These calculated values have been blurred a little, so none is exact

crystal; space group; system; theory; remark; result
wurtzite ZnO; P63mc; Mg at a site normally held by Zn with Mg at a site normally held by Zn as its nearest neighbour; approximate HSE06; -; binding energy of the complex formed via Mg_Zn(0) + Mg_Zn(0) → Mg_Zn–Mg_Zn(0) -0.23 eV
zinc-blende GaAs; -; Te replacing an As atom beside a Te atom occupying an As site; approximate HSE06; -; complex binding energy for total charge +2 -0.33 eV
wurtzite AlN; -; complex of a Hf atom occupying an Al site and a Si_Al substitution; approximate HSE06; -; binding energy, neutral complex from neutral partners 1.32 eV
baddeleyite (ZrO2); -; Ge on Zr's site next to N on O's site; approximate HSE06; "the host may rearrange around Ge_Zr–N_O(+7); Ge_Zr–N_O(+7) may not be converged"; energy lowering upon pairing, Ge_Zr(+1) + N_O(+5) + h⁺ → Ge_Zr–N_O(+7) 1.66 eV
silicon; -; 1NN complex of the Si_i defect with the As-on-Si substitution; approximate HSE06; -; stabilization energy of the pair in As_Si(+1) + Si_i(+2) → As_Si–Si_i(+3) -0.21 eV
monoclinic HfO2; -; carbon substituting for oxygen next to tantalum replacing a hafnium atom; approximate HSE06; -; binding energy with the Fermi level at the conduction band's bottom -0.15 eV
α-Al2O3; -; complex of Cl substituting for O and a Si atom occupying an Al site; approximate HSE06; -; binding energy (positive if they attract) (Fermi level at mid-gap) -0.54 eV
4H-SiC; P63mc; Ge_Si-Ti_Si complex; approximate HSE06; -; fixed-charge binding energy for Ge_Si(0) + Ti_Si(-1) → Ge_Si–Ti_Si(-1) 0.26 eV
bixbyite In2O3; -; substitutional Si on the In site immediately neighbouring Ti at a site normally held by In; approximate HSE06; -; defect-pair binding energy for Si_In(+1) + Ti_In(+1) → Si_In–Ti_In(+2) 0.41 eV
β-Ga2O3; C2/m; complex of Be replacing a Ga atom and Ca substituting for Ga; approximate HSE06; -; binding energy (positive if they attract) (Be_Ga(0) + Ca_Ga(-1) → Be_Ga–Ca_Ga(-1)) 0.86 eV
β-Si3N4; -; complex of B at a Si site and Hf at a Si site; approximate HSE06; some electrons of B_Si–Hf_Si(-2) may be the host's own; binding energy associated with B_Si(-1) + Hf_Si(-1) → B_Si–Hf_Si(-2) -0.21 eV
crystalline InGaZnO4, with Ga and Zn ordered in rows; -; V_O defect immediately neighbouring the Li_Zn substitutional defect; approximate HSE06; -; association energy for Li_Zn(-1) + v_O(+2) → Li_Zn–v_O(+1) 0.71 eV
molybdenite (MoS2); P63/mmc; F in place of one S atom paired with a Nb_Mo substitution; approximate HSE06; -; equilibrium binding energy at the valence band's top 0.72 eV
hexagonal GaN; -; Sn on Ga's site next to interstitial H; approximate HSE06; -; binding energy for all-neutral constituents 1.86 eV
rutile SnO2; -; Al on Sn's site next to Al on Sn's site; approximate HSE06; -; fixed-charge binding energy (q = 0) -0.06 eV